Crystal, Symmetry, System, Theory, Remark, Result
LuIr₂(111) on MgMoN₂(0001), -, -, ML-r²SCAN+rVV10 with HSE06 band edges, this method failed a lab check, barrier height Φ_Bn 1.4 eV
amorphous Zn51Ge32S17 oxide, -, -, ML-r²SCAN+rVV10, a learned potential made the glass, energy of formation -1.8 eV/atom
Au3Ga2Al4, P-1, -, ML-r2SCAN, -, estimated bandgap 0.0 eV
Os₄GeSi₇, Cc, -, "ML-r²SCAN, quasi-harmonic to first order", -, r2SCAN-calculated average linear thermal expansivity at T = 300 K 6 ×10⁻⁶ K⁻¹
Fm-3m VH2(111) on Fm-3m SrSe(100), -, -, ML-r²SCAN+rVV10 with HSE06 band edges, this method failed a lab check, barrier height Φ_Bn 1.3 eV
ZrAuZn, P6̄m2, (0001) slab, ML-r2SCAN, -, work function Φ 3.3 eV
Al₄TlGa₂CoB₂, P1, -, ML-r2SCAN, -, estimated bandgap 0.0 eV
TaIr₃B₄, Cmcm, -, ML-r2SCAN, -, plasma frequency 4.2 eV
RbMn₂AlC₉, Pc, -, ML-r2SCAN, -, incompressibility 58 GPa
tungsten carbide (WC), P6̄m2, (0001) slab, ML-r2SCAN, -, ΔE_ads(NH₃) at the r²SCAN level -1.6 eV
bilayer BaSbAs2F, -, -, ML-r²SCAN+rVV10, this method failed a lab check, separation work 0.34 J/m²
SrO(001) covered by Ta(110), -, -, ML-r²SCAN+rVV10, this method failed a lab check, work of interfacial separation per unit area 1.3 J/m²
Lu₅Si₃/6H-SiC(0001) Schottky junction, -, -, ML-r²SCAN with HSE06 band edges, this method failed a lab check, barrier height Φ_Bn 0.9 eV
Tb₂Ti₂O₅S₂, I4/mmm, zirconium substituting for terbium (Zr_Tb), ML-HSE06, further charges may be stable; 4f levels left out, (+/0) charge transition level above the VBM 1.9 eV
Cs2In5GaTe4S4, P2, -, ML-r²SCAN+rVV10, -, m_h* 1.4 m0
As₀.₃₁S₀.₆₉ glass, -, -, ML-r²SCAN+D3, a learned potential made the glass, estimated E_g (without band tails) 2.1 eV
Tl₂CaAs₂O₇, C2, -, ML-r2SCAN, -, rigidity modulus 16 GPa
Cs₂BeSnB₂Te₅Se₃, P1̄, -, ML-r²SCAN+rVV10, -, formation energy per atom -0.5 eV/atom
Tl₂InGe₃P₂S₁₂, C2/m, "neutral sulfur monovacancy (V_S), S-rich conditions", ML-r²SCAN+rVV10, -, formation energy E_f 0.8 eV
NbCrN on InAs(001), -, -, ML-r2SCAN, -, interfacial energy σ 0.4 J/m²
TaN(101̄0) (P6̄m2) on ScAlN₂(010) [wurtzite (10-10)], -, -, ML-r²SCAN+rVV10 with HSE06 band edges, this method failed a lab check, barrier height Φ_Bn 2.4 eV
TaAs₂(201̄) on Ta₂O₅(100), -, -, ML-r²SCAN+rVV10 with HSE06 band edges, this method failed a lab check, barrier height Φ_Bn 0.8 eV
KZnGaP₂, I4̄m2, -, ML-r2SCAN, -, conduction-band effective mass 0.26 m0
glassy Ni₀.₅₄Fe₀.₃₁Hf₀.₁₅, -, -, ML-r2SCAN, a learned potential made the glass, density 10.1 g/cc